compound  method  remark  gate threshold voltage shift [V]
amorphous SiO2/HfO2 with an oxide layer of 75% Gd and 25% Ti  ML-DFT (r2SCAN)  a learned potential made the glass; this method failed a lab check; the HfO2 is largely crystalline  -0.322
amorphous SiO₂/HfO₂ stack with an oxide layer whose cations are 50% dysprosium and 50% calcium  ML-DFT (r2SCAN)  a learned potential made the glass; this method failed a lab check; the HfO2 is largely crystalline  -0.668
amorphous SiO₂/HfO₂ with a mixed-oxide dipole layer (50% La, 50% W, 10.9×10¹⁴ cations/cm²)  ML-DFT (r2SCAN)  a learned potential made the glass; this method failed a lab check; the HfO2 is largely crystalline  -0.418
amorphous SiO₂/HfO₂ stack with an oxide layer whose cations are 75% uranium and 25% lanthanum  ML-DFT (r2SCAN)  a learned potential made the glass; this method failed a lab check; the HfO2 is largely crystalline  -0.266
amorphous SiO₂/HfO₂ stack with an oxide layer whose cations are 50% lanthanum and 50% samarium  ML-DFT (r2SCAN)  a learned potential made the glass; this method failed a lab check; the HfO2 is largely crystalline  -0.580
amorphous SiO₂/HfO₂ stack with an oxide layer whose cations are 75% molybdenum and 25% sodium  ML-DFT (r2SCAN)  a learned potential made the glass; this method failed a lab check; the HfO2 is largely crystalline  -0.757
amorphous SiO₂/HfO₂ stack with an oxide layer whose cations are 75% titanium and 25% yttrium  ML-DFT (r2SCAN)  a learned potential made the glass; this method failed a lab check; the HfO2 is largely crystalline  -0.119
amorphous SiO₂/HfO₂ stack with an oxide layer whose cations are 50% silver and 50% technetium  ML-DFT (r2SCAN)  a learned potential made the glass; this method failed a lab check; the HfO2 is largely crystalline  -0.639
a-SiO₂/TeO_x/a-HfO₂  ML-DFT (r2SCAN)  a learned potential made the glass; this method failed a lab check; the HfO2 is largely crystalline  -0.913
amorphous SiO₂/HfO₂ stack with an oxide layer whose cations are 75% holmium and 25% lithium  ML-DFT (r2SCAN)  a learned potential made the glass; this method failed a lab check; the HfO2 is largely crystalline  -0.540
amorphous SiO₂/HfO₂ stack with an oxide layer whose cations are 50% silver and 50% neodymium  ML-DFT (r2SCAN)  a learned potential made the glass; this method failed a lab check; the HfO2 is largely crystalline  -0.855
amorphous SiO₂/HfO₂ stack with an oxide layer whose cations are 50% polonium and 50% titanium  ML-DFT (r2SCAN)  a learned potential made the glass; this method failed a lab check; the HfO2 is largely crystalline  -0.741
amorphous SiO₂/HfO₂ stack with an oxide layer whose cations are 50% aluminum and 50% mercury  ML-DFT (r2SCAN)  a learned potential made the glass; this method failed a lab check; the HfO2 is largely crystalline  -0.457
amorphous SiO2/HfO2 with an oxide layer of Be, at 3.6×10¹⁴ cations/cm²  ML-DFT (r2SCAN)  a learned potential made the glass; this method failed a lab check; the HfO2 is largely crystalline  0.054
amorphous SiO₂/HfO₂ stack with an oxide layer whose cations are 75% scandium and 25% boron  ML-DFT (r2SCAN)  a learned potential made the glass; this method failed a lab check; the HfO2 is largely crystalline  -0.127
amorphous SiO2/HfO2 with an oxide layer of 75% Cr and 25% Ge  ML-DFT (r2SCAN)  a learned potential made the glass; this method failed a lab check; the HfO2 is largely crystalline  -0.233
amorphous SiO₂/HfO₂ stack with an oxide layer whose cations are 75% samarium and 25% gallium  ML-DFT (r2SCAN)  a learned potential made the glass; this method failed a lab check; the HfO2 is largely crystalline  -0.390
amorphous SiO₂/HfO₂ stack with an oxide layer whose cations are 50% bismuth and 50% lanthanum  ML-DFT (r2SCAN)  a learned potential made the glass; this method failed a lab check; the HfO2 is largely crystalline  -0.713
amorphous SiO₂/HfO₂ stack with an oxide layer whose cations are 50% mercury and 50% molybdenum  ML-DFT (r2SCAN)  a learned potential made the glass; this method failed a lab check; the HfO2 is largely crystalline  -0.660
amorphous SiO₂/HfO₂ stack with an oxide layer whose cations are 75% tantalum and 25% ytterbium  ML-DFT (r2SCAN)  a learned potential made the glass; this method failed a lab check; the HfO2 is largely crystalline  -0.117
amorphous SiO₂/HfO₂ stack with an oxide layer whose cations are 75% cesium and 25% magnesium  ML-DFT (r2SCAN)  a learned potential made the glass; this method failed a lab check; the HfO2 is largely crystalline  -1.871
amorphous SiO₂/HfO₂ stack with an oxide layer whose cations are 50% sodium and 50% niobium  ML-DFT (r2SCAN)  a learned potential made the glass; this method failed a lab check; the HfO2 is largely crystalline  -1.029
amorphous SiO₂/HfO₂ stack with an oxide layer whose cations are 75% lanthanum and 25% thorium  ML-DFT (r2SCAN)  a learned potential made the glass; this method failed a lab check; the HfO2 is largely crystalline  -0.577
amorphous SiO₂/HfO₂ stack with an oxide layer whose cations are 75% gadolinium and 25% scandium  ML-DFT (r2SCAN)  a learned potential made the glass; this method failed a lab check; the HfO2 is largely crystalline  -0.380
amorphous SiO₂/HfO₂ stack with an oxide layer whose cations are 75% niobium and 25% titanium  ML-DFT (r2SCAN)  a learned potential made the glass; this method failed a lab check; the HfO2 is largely crystalline  -0.199
amorphous SiO₂/HfO₂ interface with 10.9×10¹⁴ germanium atoms per cm² added as an oxide layer  ML-DFT (r2SCAN)  a learned potential made the glass; this method failed a lab check; the HfO2 is largely crystalline  -0.060
amorphous SiO₂/HfO₂ stack with an oxide layer whose cations are 50% gallium and 50% germanium  ML-DFT (r2SCAN)  a learned potential made the glass; this method failed a lab check; the HfO2 is largely crystalline  0.069
amorphous SiO₂/HfO₂ stack with an oxide layer whose cations are 75% europium and 25% polonium  ML-DFT (r2SCAN)  a learned potential made the glass; this method failed a lab check; the HfO2 is largely crystalline  -0.708
amorphous SiO2/HfO2 with an oxide layer of 50% Al and 50% Sn  ML-DFT (r2SCAN)  a learned potential made the glass; this method failed a lab check; the HfO2 is largely crystalline  0.047
amorphous SiO₂/HfO₂ stack with an oxide layer whose cations are 75% germanium and 25% thallium  ML-DFT (r2SCAN)  a learned potential made the glass; this method failed a lab check; the HfO2 is largely crystalline  -0.508
amorphous SiO₂/HfO₂ stack with an oxide layer whose cations are 75% beryllium and 25% phosphorus  ML-DFT (r2SCAN)  a learned potential made the glass; this method failed a lab check; the HfO2 is largely crystalline  0.016
amorphous SiO2/HfO2 with an oxide layer of 50% Nb and 50% Sc  ML-DFT (r2SCAN)  a learned potential made the glass; this method failed a lab check; the HfO2 is largely crystalline  -0.110